Estimates for ideal, clean interfaces

Crystal	Functional	Remark	Result
V (110) on a VN (001) (rock salt structure) substrate	estimated r2SCAN+rVV10	this method has passed no lab check, and failed one on pairs that react	interface separation energy 3.96 J/m^2
Imma BaAg2(011) on Fm-3m Cu(110)	estimated r2SCAN+rVV10	-	work of separation per unit area 1.9 J/m^2
rhombohedral MnTiO3 (0001) on rhombohedral CaCO3 (0001)	estimated r2SCAN+rVV10	-	work of separation per unit area 1.22 J/m^2
F-43m BAs(110) on Fm-3m Rb2S(110)	estimated r2SCAN+rVV10	-	work of separation per unit area 0.38 J/m^2
orthorhombic CuTe (001) on orthorhombic Cu2GeTe3 (010)	estimated r2SCAN+rVV10	-	work of separation per unit area 0.25 J/m^2
hexagonal Co (10-11) on cubic ScPt (110)	estimated r2SCAN+rVV10	-	work of separation per unit area 3.27 J/m^2
orthorhombic La2TiO5 (001) on orthorhombic BaSiN2 (010)	estimated r2SCAN+rVV10	-	work of separation per unit area 0.69 J/m^2
Fm-3m HoS(100) on P4/mbm V3B2(201)	estimated r2SCAN+rVV10	-	work of separation per unit area 2.26 J/m^2
Pd(111) on TiSi-ended Ti5Si3(0001) (Mn5Si3 structure)	estimated r2SCAN+rVV10	this method has passed no lab check, and failed one on pairs that react	interface separation energy 4.61 J/m^2
P-3m1 TiTe2(0001) on Fm-3m Pt(100)	estimated r2SCAN+rVV10	-	work of separation per unit area 1.79 J/m^2
I-43m Pd16S7(110) on P63/mmc LiO(11-20)	estimated r2SCAN+rVV10	this method failed a lab check: work of separation	work of separation per unit area 1.34 J/m^2
tetragonal CaHI (001) on cubic GaN (110)	estimated r2SCAN+rVV10	-	work of separation per unit area 0.28 J/m^2